Estimates only: a machine-learned model predicted what each named method would give, and no value below is a calculation or measurement. Some random noise has been added.

For reference, the ML-HSE06 pair binding strength (energy by which the neutral pair lies below its separate neutral constituents) for a defect pair in zinc-blende BAs with the Sc interstitial next to a single Cl interstitial is about 1.65 eV.
Checked the ML-HSE06 binding energy (neutral pair relative to its separate neutral parts, positive if bound) for the nearest-neighbour configuration of interstitial Zr and a single H interstitial in rock-salt MgO and got 3.6 eV.
Here the pair binding strength (energy by which the neutral pair lies below its separate neutral constituents) for Br occupying one Te site as a nearest neighbour of an interstitial S atom in CdTe is given by ML-HSE06 as 1.12 eV.
Property: relaxed separation work (lower of the values for leaving the impurity on the film or on the substrate); system: Ta-ended TaN(0001) (ε-TaN structure) covered first with Mn at a coverage of 0.60 ML and then with Ni(001) (remark: this method has passed no lab check, and failed one on pairs that react); ML-r2SCAN+rVV10 value: 5.2 J/m².
The predicted best-site segregation energy (interface minus semiconductor interior) for one Bi atom in place of a host Si atom placed at the amorphous TaYO4-on-Si(001) interface (remark: an idealized interface; a learned potential made the glass), using ML-r2SCAN, is -0.78 eV.
What does ML-HSE06 give for the pair binding energy (energy of the isolated neutral defects minus that of the neutral pair) of interstitial Na and a single Nb atom replacing Ge on neighbouring sites in SiGe (F-43m)? 1.28 eV.
ML-HSE06 binding energy (energy released when two neutral defects form a neutral pair) for a single C atom replacing W and a single Zr interstitial side by side in bulk 2H-WSe2: about 5.4 eV.
